Machine-learning estimates for materials that may not exist (not first-principles results).

Q: What does ML-r2SCAN meta-GGA give for K3NdV2O8 (P-3m1)?
A: The hole mass is 5.0 m_e.

Q: What does ML-r2SCAN+rVV10 give for K$_2$MgPuSe$_4$ (P2/m, monoclinic)?
A: The hole mass is 1.50 m_e.

Q: What does ML-r2SCAN meta-GGA give for Ba$_3$WO$_6$ (R$\bar{3}$, rhombohedral)?
A: The hole mass is 6.2 m_e.

Q: What does ML-r2SCAN+rVV10 give for B$_8$H$_{14}$N$_6$S$_2$Zn (P$\bar{1}$, triclinic)?
A: The hole mass is 7.3 m_e.

Q: What does ML-r2SCAN+U give for Mn$_2$Co$_3$O$_8$ (P$\bar{1}$, triclinic)?
A: The hole mass is 4.0 m_e.

Task: estimate the ML-r2SCAN meta-GGA result for Fr$_2$CsGaF$_6$ (P$\bar{4}$3n, cubic).
Answer: hole mass 14.3 m_e

Q: What does ML-r2SCAN meta-GGA give for K$_2$Sr$_3$In$_5$H$_{23}$ (Immm, orthorhombic)?
A: The hole mass is 1.18 m_e.

Task: estimate the ML-r2SCAN meta-GGA result for CaAl2HfO6 (Pmmm).
Answer: hole mass 1.74 m_e

Task: estimate the ML-r2SCAN+U result for PdF3 (I41/a).
Answer: hole mass 2.50 m_e

Q: What does ML-r2SCAN+U give for CaSc$_2$MoO$_6$ (P1, triclinic)?
A: The hole mass is 14.1 m_e.

Task: estimate the ML-r2SCAN+rVV10 result for Li3YP2 (P-3m1).
Answer: hole mass 0.38 m_e

Q: What does ML-r2SCAN+rVV10 give for Te$_9$H$_5$ClN$_2$OS (P$\bar{1}$, triclinic)?
A: The hole mass is 1.12 m_e.

Q: What does ML-r2SCAN meta-GGA give for PbC$_2$NH$_8$I$_2$Br (P1, triclinic)?
A: The hole mass is 0.45 m_e.

Task: estimate the ML-r2SCAN+rVV10 result for KCuPuSe$_3$ (Cmcm, orthorhombic).
Answer: hole mass 1.85 m_e

Q: What does ML-r2SCAN+rVV10 give for C$_7$H$_{12}$Br$_6$N$_6$O$_6$ (C2, monoclinic)?
A: The hole mass is 7.0 m_e.

Task: estimate the ML-r2SCAN meta-GGA result for PbLa$_2$ZrO$_7$ (Imma, orthorhombic).
Answer: hole mass 1.67 m_e